Machine-learning estimates, not calculations

| crystal | theory | remark | result |
|---|---|---|---|
| hexagonal Ti2GaC(0001)/Cu3Au-type NbIr3(100) stack | surrogate r2SCAN+rVV10 | - | separation work 6.41 J/m^2 |
| P63/mmc Pt2Si3(10-10) on Cmcm SnSe(010) | surrogate r2SCAN+rVV10 | this method failed a lab check: work of separation | separation work 0.66 J/m^2 |
| Cmcm CrB(111) on P4/mcc TaTe4(100) | surrogate r2SCAN+rVV10 | - | separation work 1.01 J/m^2 |
| tetragonal CuAu(101)/face-centered cubic Ac(111) stack | surrogate r2SCAN+rVV10 | - | separation work 2.62 J/m^2 |
| cubic SrTl(110)/cubic InP(110) stack | surrogate r2SCAN+rVV10 | this method failed a lab check: work of separation | separation work 1.5 J/m^2 |
| TiO2-terminated SrTiO3(001) covered by Ir(111) | surrogate r2SCAN+rVV10 | this method failed a lab check: a work of adhesion's change between two substrates | ideal work of separation (W_sep) 1.5 J/m^2 |
| P-3m1 PtSe2(0001) on Pm-3m RbHgF3(100) | surrogate r2SCAN+rVV10 | this method failed a lab check: work of separation | separation work 0.49 J/m^2 |
| rhombohedral RbTmO2(0001)/tetragonal TbPO4(100) stack | surrogate r2SCAN+rVV10 | - | separation work 0.47 J/m^2 |
| R32 Ni3Se2(10-11) on Pm-3m NbO(100) | surrogate r2SCAN+rVV10 | - | separation work 2.79 J/m^2 |
| Pn-3m SiC2N4(100) on Fm-3m SrTe(100) | surrogate r2SCAN+rVV10 | - | separation work 0.77 J/m^2 |
| P-3m1 Ni2In3(01-11) on P-3m1 SrMg2As2(0001) | surrogate r2SCAN+rVV10 | this method failed a lab check: work of separation | separation work 1.05 J/m^2 |
| trirutile-type MgTa2O6(101)/orthorhombic ScAlO3(100) stack | surrogate r2SCAN+rVV10 | - | separation work 1.66 J/m^2 |
| cubic ZrRh3(100)/MAX-phase V2GaC(0001) stack | surrogate r2SCAN+rVV10 | - | separation work 5.6 J/m^2 |
| WSi2(110) covered by K(110) | surrogate r2SCAN+rVV10 | this method has passed no lab check, and failed one on pairs that react | ideal work of separation (W_sep) 1.03 J/m^2 |
| MgCu2-type YNi2(111)/TaN(10-10) [P-62m] stack | surrogate r2SCAN+rVV10 | - | separation work 4.29 J/m^2 |
| Pm-3m CsAu(100) on R-3m LiRhO2(10-14) | surrogate r2SCAN+rVV10 | - | separation work 0.76 J/m^2 |